* ZrAgGa (space group P-62m): ML-r2SCAN modulus of rigidity 63 GPa
* monolayer PtS2 on Co(10-10): ML-r2SCAN+rVV10 energy per unit area to separate the interface into unrelaxed slabs 2.06 J m⁻²
* amorphous B46Si41Ta13 oxynitride with 46% N: ML-r2SCAN with HSE06's shift (remark: a learned potential made the glass; this method failed a lab check) predicted Tauc band gap 3.91 eV
* triclinic Te2O3F2 (space group P-1), arsenic-for-tellurium substitution: ML-r2SCAN+rVV10 with HSE06 band edges (remark: further charges may be stable) acceptor level (-/0) above E_v 1.50 eV